formula; space group; case; functional; ionization energy [eV]
(110) Bi3OS6SiY surface; Pmn2_1, #31; from the bulk band edges; ML-DFT (r2SCAN); 5.1
(100) C3Mn2O15SbTi3 surface; Ama2, #40; from the bulk band edges; ML-r2SCAN+U; 6.5
Na6Ge2S7; C2/c; (11-1) surface, from the bulk band edges; ML-r2SCAN+rVV10; 5.1
(01-11) N2SeZr2 surface; P-3m1, #164; from the bulk band edges; ML-hybrid DFT (HSE06); 5.3
(100) BiC3CoO3 surface; I4_1/amd, #141; from the bulk band edges; ML-hybrid DFT (HSE06); 6.0
(010) Ba2InN4Nb surface; Pmn2_1, #31; from the bulk band edges; ML-DFT (r2SCAN); 2.6
(10-14) CaMgO6Ti2 surface; R-3, #148; from the bulk band edges; ML-hybrid DFT (HSE06); 8.0
(001) P3SbSi2Zn2 surface; C2, #5; from the bulk band edges; ML-DFT (r2SCAN); 4.8